At the ML-r²SCAN level, FeHfCoB metallic glass (atomic ratio Fe:Hf:Co:B = 52:11:11:26) (remark: a learned potential made the glass) shows a density of 8.77 g/cm³.
According to ML-r²SCAN+rVV10, amorphous Te0.47Sb0.35Si0.18 (remark: a learned potential made the glass) has a formation energy of 0.05 eV/atom.
At the ML-r²SCAN level, ScCoRuSi (F-43m) (remark: without LO-TO splitting) shows a highest zone-center phonon of 318 cm-1.
At the ML-HSE06+SOC level, AlAs1−xPx (x = 0.5625)/In0.125Al0.6875Ga0.1875As0.375P0.625, pseudomorphic on GaAs(110) (remark: this method failed a lab check) shows an electron barrier from the first layer into the second of 0.16 eV.
According to ML-r²SCAN+rVV10, amorphous Al75Fe13Bi12 oxide (remark: a learned potential made the glass) has a density of 4.32 g/cm³.
At the ML-r²SCAN level, Ti5AlSi2N (Cmcm, orthorhombic) shows a predicted band gap of 0.00 eV.
At the ML model of a learned potential level, a-AsSbTe (atomic ratio As:Sb:Te = 5:23:72) shows a density of 6.02 g/cm³.
At the ML-r²SCAN+U level, SrLaTi2O6 (I-42m) shows a predicted band gap of 0.00 eV.